Estimated by a model fitted to DFT

ML-predicted HSE06 run on β-Ga₂O₃, Cuᵢ-Oᵢ associate (remark: shallow levels aren't counted) finished: (0/1+) donor level above the valence band = 2.66 eV
ML-r2SCAN run on ZnTe (space group F4̄3m, cubic), Al hopping between interstitial positions, zinc-blende, q=+1 finished: migration barrier = 1.03 eV
surrogate HSE06 run on rutile GeO2 (space group P42/mnm), La on Ge's site next to Sr on Ge's site (remark: shallow levels aren't counted) finished: (3−/2−) triple acceptor level above the valence band = 2.07 eV
ML-estimated r2SCAN run on In2O3 (space group Ia-3), Cr migration by the interstitial mechanism, bixbyite, charge +1 finished: migration barrier = 0.8 eV
ML-estimated HSE06 run on diamond cubic Si (space group Fd-3m), Ag on Si's site next to Bi on Si's site finished: binding energy E_b ((Ag(Si)–Bi(Si))[1+] from Ag(Si)[0] + Bi(Si)[1+], positive means attraction) = 0.38 eV
ML-estimated HSE06 run on WSe₂ (space group P6₃/mmc, hexagonal), P hopping between interstitial positions, bulk 2H, q=+1 finished: migration barrier = 1.1 eV
ML-estimated r2SCAN run on TaC (space group Fm3̄m, cubic), vacancy-mediated Mn diffusion on the C sublattice, rock-salt finished: migration barrier = 4.12 eV
surrogate HSE06 run on monoclinic ZrO2 (space group P21/c), Ga on Zr's site next to I on O's site finished: binding energy E_b ((Ga(Zr)–I(O))[0] from Ga(Zr)[1−] + I(O)[1+], positive means attraction) = 1.63 eV
ML-HSE06 run on corundum (Al₂O₃), Y(Al)-Zr(Al) associate finished: binding energy E_b (neutral defects, positive means attraction) = 0.36 eV
ML-predicted HSE06 run on rutile SnO2 (space group P42/mnm), Sr on Sn's site next to Ti on Sn's site finished: binding energy E_b ((Sr(Sn)–Ti(Sn))[1+] from Sr(Sn)[1+] + Ti(Sn)[0], positive means attraction) = 1.02 eV
surrogate HSE06 run on cubic Y₂O₃, Mo(Y)-S(O) associate (remark: shallow levels aren't counted) finished: (1+/2+) double donor level above the valence band = 2.52 eV
ML-estimated HSE06 run on zinc-blende InP (space group F4̄3m, cubic), Cd(In)-Te(P) associate finished: binding energy E_b (p-type limit, E_F = E_v, positive means attraction) = 0.48 eV
surrogate HSE06 run on wurtzite BeO (space group P6₃mc, hexagonal), Li(Be)-Ta(Be) associate finished: binding energy E_b ((Li(Be)–Ta(Be))[1−] from Li(Be)[1−] + Ta(Be)[0], positive means attraction) = 0.36 eV
estimated HSE06 run on rhombohedral LaAlO₃ (space group R3̄c, rhombohedral), Ga(Al)-S(O) associate finished: binding energy E_b ((Ga(Al)–S(O))[6+] from Ga(Al)[0] + S(O)[6+], positive means attraction) = 0.27 eV
ML-predicted HSE06 run on 4H-SiC, V(C)-Kᵢ associate (remark: shallow levels aren't counted) finished: (1−/0) acceptor level above the valence band = 2.17 eV
ML-predicted r2SCAN run on GaN (space group P6₃mc, hexagonal), Cu hopping between interstitial positions, wurtzite, q=+2 finished: migration barrier = 0.89 eV